Predictions of a model fitted to DFT for materials that may not exist (not first-principles results):

We ran ML-r2SCAN meta-GGA on Ta3B4 in Immm, #71 and found that its shear modulus is 229 GPa. We ran ML-HSE06 hybrid DFT on the (112) surface of ordered Hf0.75Zr0.25O2 in P-4m2, #115 (from the bulk band edges) and found that its ionization potential is 8.19 eV. When LaAu3Al in P63/mmc, #194 is calculated with ML-r2SCAN meta-GGA, the formation energy is -0.73 eV per atom. When a missing Al atom in AlCuGe2Se2Cl in P212121, #19 (under the most favorable growth conditions for the defect) is calculated with ML-r²SCAN+rVV10 with HSE06 band edges (remark: further charges may be stable), the formation energy with Fermi level in mid gap is 1.80 eV. We ran ML-r²SCAN with HSE06's shift on amorphous indium-arsenic-selenium (28 at.% In, 26 at.% As and 46 at.% Se) (remark: a learned potential made the glass; this method failed a lab check) and found that its estimated Tauc gap is 1.11 eV. We ran ML-r2SCAN meta-GGA on the (021) surface of Sc5Si2S3 in Cmmm and found that its surface energy is 0.82 J/m². We ran ML-r2SCAN meta-GGA on Mg5Zn3Ag9SnPt18 in Fm-3m, #225 and found that its estimated band gap is 0.00 eV. When the (010) surface of TiV3O8 in Cc, #9 is calculated with ML-r²SCAN+U, the ionization potential is 5.60 eV. When AuZn(100)/SrO(100) is calculated with ML-r²SCAN+rVV10 (remark: this method failed a lab check), the work of separation is 1.17 J/m². When the (131) surface of HfTa2C2 in C2/m, #12 is calculated with ML-r2SCAN meta-GGA, the work function is 3.85 eV. When Fr2CsKr3F9 in Cmmm, #65 is calculated with ML-r2SCAN meta-GGA, the shear modulus is 6.3 GPa. We ran ML-r2SCAN meta-GGA on ScGe on Ga2AsSb(110) and found that its interface energy is 0.14 J/m². We ran ML-HSE06 hybrid DFT on N15H10CdO6 in P2/c, #13 and found that its estimated band gap is 2.61 eV. When a Ti3V electrode on Al2O3 is calculated with ML-r2SCAN meta-GGA (remark: a learned potential made the glass), the unrelaxed work of separation is 4.07 J/m². When amorphous Si17Hf14.3Ti2O66.7 is calculated with ML-r²SCAN+rVV10 (remark: a learned potential made the glass), the density is 5.14 g/cm³. When the (103) surface of Sc10Ga3N5O5 in I4/mmm, #139 is calculated with ML-RPBE, the adsorption energy of N by RPBE is -0.97 eV. We ran ML-HSE06 with spin–orbit coupling on the junction between GaAs and MgS1−xTex (x = 0.375), coherently strained to (001)-oriented InP (remark: this method failed a lab check) and found that its electron barrier from the first layer into the second is 0.95 eV. When HfGe2(010)/hexagonal NbN(10-11) is calculated with ML-r²SCAN+rVV10 (remark: this method failed a lab check), the work of separation is 3.64 J/m². We ran ML-r2SCAN meta-GGA on DyScSi4O11 in C2, #5 and found that its electronic permittivity is 2.94. When Mg4Ta6CuNi3Os in Amm2, #38 is calculated with ML-r2SCAN meta-GGA, the formation energy is -0.11 eV per atom. When Rh(111) on fluorite-type ThO2(110) is calculated with ML-r²SCAN+rVV10 with HSE06 band edges, the electron barrier is 3.48 eV. When a neutral missing O atom in CaY2Cu2O6 in I4/mmm, #139 (O-rich limit) is calculated with ML-r2SCAN meta-GGA, the formation energy is 2.50 eV. We ran ML-r²SCAN+rVV10 on ZrSi2(010)/NiB(110), lattice match 4 (remark: this method failed a lab check) and found that its work of separation is 3.53 J/m². We ran ML-r2SCAN meta-GGA on Cs10Y3GaBi6P2 in P-3m1, #164 and found that its mean electron effective mass is 0.55 electron masses. We ran ML-r2SCAN meta-GGA on the (001) surface of Ca2LaYCl2O8 in Pmc21 and found that its ionization potential is 5.99 eV. When amorphous As58Ga29Al13 oxide is calculated with ML-r2SCAN meta-GGA (remark: a learned potential made the glass), the static dielectric constant is 8.2. When Zn(0001)/Cr2AlC(0001), lattice match 2 is calculated with ML-r²SCAN+rVV10 (remark: this method failed a lab check), the work of separation is 3.60 J/m². We ran ML-r²SCAN+rVV10 with HSE06 band edges on RuAl(110) on GeO2(100) (rutile type) and found that its electron barrier is 0.20 eV. When the (10-10) surface of GaMoO4F in P63/mmc, #194 (from the bulk band edges) is calculated with ML-HSE06 hybrid DFT, the ionization potential is 10.37 eV. We ran ML-r2SCAN meta-GGA on Hf4Zn8Te3S in Cmcm, #63 and found that its plasma frequency is 2.69 eV. When CaZrTiBi2O8 in Pnma is calculated with ML-r2SCAN meta-GGA, the static dielectric constant is 53.2. We ran ML-HSE06 hybrid DFT on CsVInO2F4 in Cm, #8 and found that its estimated band gap is 3.62 eV.